Estimated by a model fitted to DFT

- HfN(100) (Fm$\bar{3}$m)/ScAs(100) (Fm$\bar{3}$m) interface: ML-r2SCAN+rVV10 work of separation 1.59 J/m²
- YbSi$_2$(10$\bar{1}$1) (P6/mmm)/Ni$_3$Si(110) (Pm$\bar{3}$m) interface: ML-r2SCAN+rVV10 work of separation 3.56 J/m²
- RuO$_2$(100) (P4$_2$/mnm)/BaBiO$_3$(010) (C2/m) interface: ML-r2SCAN+rVV10 (remark: this method failed a lab check: work of separation) work of separation 1.7 J/m²
- MoP(10$\bar{1}$1) (P$\bar{6}$m2)/BiAlO$_3$(11$\bar{2}$0) (R3c) interface: ML-r2SCAN+rVV10 (remark: this method failed a lab check: work of separation) work of separation 2.11 J/m²